Estimates for ideal, clean interfaces

ML-estimated r2SCAN+rVV10 gives cubic InSb(110) deposited on tetragonal HgCdTe2(112) [zincblende (110)] a W_sep of 0.91 J m-2.